Estimates from a network trained on simulations for possibly hypothetical materials (not calculations).

Compound & Symmetry & Functional & Remark & Top optical phonon [cm⁻¹] \\
\hline
Zr$_{3}$O$_{4}$Te$_{2}$ & I4/mmm, #139 & ML-DFT (r2SCAN) & without LO-TO splitting & 660 \\
Ni$_{16}$SnSi$_{15}$O$_{48}$ & P1, #1 & ML-r2SCAN+U & without LO-TO splitting & 1118 \\
Sr2In2O5 & Pnma & ML-DFT (r2SCAN) & without LO-TO splitting & 658 \\
K4BaSnTeS4 & P1 & ML-DFT (r2SCAN) & without LO-TO splitting & 337 \\
K$_{2}$Ni(SeO$_{3}$)$_{2}$·4H$_{2}$O & P2$_{1}$/c, #14 & ML-r2SCAN+U+rVV10 & without LO-TO splitting & 3605 \\
Al2Se2S & I41md & ML-r2SCAN+rVV10 & without LO-TO splitting & 500 \\
SnNb$_{3}$O$_{6}$ & P6$_{3}$, #173 & ML-DFT (r2SCAN) & without LO-TO splitting & 708 \\
Sn2SbTe & P4/mmm & ML-DFT (r2SCAN) & without LO-TO splitting & 120 \\
ZnRe2O8 & P-3m1 & ML-r2SCANh & without LO-TO splitting & 1063 \\
Hf$_{2}$SrWO$_{6}$ & P42$_{1}$2, #90 & ML-DFT (r2SCAN) & without LO-TO splitting & 777 \\
Ca$_{2}$CdAs$_{2}$ & Cmc2$_{1}$, #36 & ML-r2SCAN+rVV10 & without LO-TO splitting & 239 \\
TlBeCrS$_{3}$ & Cmcm, #63 & ML-r2SCAN+rVV10 & without LO-TO splitting & 571 \\
Sr$_{2}$PO$_{4}$ & P-1, #2 & ML-PBEsol+U & without LO-TO splitting & 1022 \\
Gd3Bi2Te6AsS3 & R3m & ML-r2SCAN+rVV10 & without LO-TO splitting & 252 \\
Cu$_{5}$MnF$_{12}$ & C2/m, #12 & ML-r2SCAN+U & without LO-TO splitting & 546 \\
TiV$_{4}$Ni$_{2}$PbO$_{14}$ & I4$_{1}$cd, #110 & ML-DFT (r2SCAN) & without LO-TO splitting & 935 \\
Ba$_{2}$CaNpS$_{6}$ & P1, #1 & ML-r2SCAN+rVV10 & without LO-TO splitting & 383 \\
Sc8Zr3Ti5O28 & P1 & ML-r2SCANh & without LO-TO splitting & 793 \\
Lu$_{3}$CuO$_{5}$ & P31m, #157 & ML-DFT (r2SCAN) & without LO-TO splitting & 669 \\
NiV2O6 & C2/m & ML-r2SCAN+U & without LO-TO splitting & 945 \\
SrGeSe$_{2}$ & P2$_{1}$/c, #14 & ML-r2SCAN+rVV10 & without LO-TO splitting & 233 \\
TaNb$_{3}$Al$_{4}$SnO$_{15}$ & P2$_{1}$/c, #14 & ML-DFT (r2SCAN) & without LO-TO splitting & 894 \\
Rb$_{4}$SrSi$_{2}$O$_{7}$ & P-1, #2 & ML-DFT (r2SCAN) & without LO-TO splitting & 995 \\
NaNd2CuSe4 & Cmcm & ML-DFT (r2SCAN) & without LO-TO splitting & 215 \\
Sc2CdZnTi2O9 & #14 & ML-hybrid DFT (HSE06) & without LO-TO splitting & 783 \\
ZrBePN & P3m1, #156 & ML-r2SCANh & without LO-TO splitting & 713 \\
CoFeS$_{3}$ & Cmc2$_{1}$, #36 & ML-r2SCAN+rVV10 & without LO-TO splitting & 416 \\
RaCa$_{3}$Hf$_{4}$O$_{12}$ & P4/mmm, #123 & ML-r2SCANh & without LO-TO splitting & 834 \\
BiGaSe$_{3}$ & P-1, #2 & ML-DFT (r2SCAN) & without LO-TO splitting & 269 \\
K2TiTe3 & Cmc21 & ML-r2SCAN+rVV10 & without LO-TO splitting & 287 \\
HfTe$_{2}$ & P-3m1, #164 & ML-r2SCAN+rVV10 & without LO-TO splitting & 183 \\
tavorite-type Fe(SO$_{4}$)F & C2/c, #15 & ML-r2SCAN+U & without LO-TO splitting & 1193 \\